Surrogate-model predictions

According to surrogate HSE06 hybrid DFT, a Ga–vacancy defect pair (Ga_{W}–V_{Se}) in 2H-WSe2 in P6_3/mmc (remark: shallow levels aren't counted) has a charge-state transition level (3-/2-) referenced to the VBM of 1.21 eV.

At the estimated HSE06 hybrid DFT level, a F–K defect pair (F_{O}–K_{i}) in alpha-quartz SiO2 (remark: shallow levels aren't counted) shows a charge-state transition level (0/2+) referenced to the VBM of 3.86 eV.

At the estimated HSE06 hybrid DFT level, a vacancy–In defect pair (V_{Zn}–In_{i}) in indium gallium zinc oxide InGaZnO4 in P2/m (ordered alloy structure) (remark: shallow levels aren't counted) shows a charge-state transition level (+/2+) referenced to the VBM of 0.06 eV.

According to ML-predicted HSE06 hybrid DFT, Hf on Zr's site next to Zr on O's site in monoclinic ZrO2 in P21/c (remark: shallow levels aren't counted) has a charge-state transition level (+/2+) referenced to the VBM of 3.57 eV.

According to ML-estimated HSE06 hybrid DFT, a P–H defect pair (P_{Hf}–H_{i}) in hafnium oxide HfO2 in Pca2_1 (remark: shallow levels aren't counted) has a charge-state transition level (2-/0) referenced to the VBM of 4.59 eV.

At the ML-HSE06 hybrid DFT level, an Y–O defect pair (Y_{Ga}–O_{i}) in β-Ga2O3 in C2/m (remark: shallow levels aren't counted) shows a charge-state transition level (2-/0) referenced to the VBM of 2.98 eV.

At the surrogate HSE06 hybrid DFT level, a Nb–Ga defect pair (Nb_{Ga}–Ga_{i}) in alpha-GaN (remark: shallow levels aren't counted) shows a charge-state transition level (+/2+) referenced to the VBM of 1.99 eV.

According to ML-predicted HSE06 hybrid DFT, a Na–Ni defect pair (Na_{W}–Ni_{i}) in 2H-WS2 in P6_3/mmc (remark: shallow levels aren't counted) has a charge-state transition level (-/0) referenced to the VBM of 0.27 eV.

At the ML-predicted HSE06 hybrid DFT level, C on N's site next to interstitial Co in h-BN in P63/mmc (remark: shallow levels aren't counted) shows a charge-state transition level (+/2+) referenced to the VBM of 0.27 eV.

At the surrogate HSE06 hybrid DFT level, Pt on Si's site next to interstitial K in diamond cubic Si in Fd-3m (remark: shallow levels aren't counted) shows a charge-state transition level (+/2+) referenced to the VBM of 0.01 eV.

At the estimated HSE06 hybrid DFT level, a Cr–Cr defect pair (Cr_{i}–Cr_{i}) in wurtzite BeO in P6_3mc (remark: shallow levels aren't counted) shows a charge-state transition level (2+/3+) referenced to the VBM of 2.92 eV.

According to surrogate HSE06 hybrid DFT, a P–F defect pair (P_{Ga}–F_{i}) in zinc-blende GaSb (remark: shallow levels aren't counted) has a charge-state transition level (-/+) referenced to the VBM of 0.61 eV.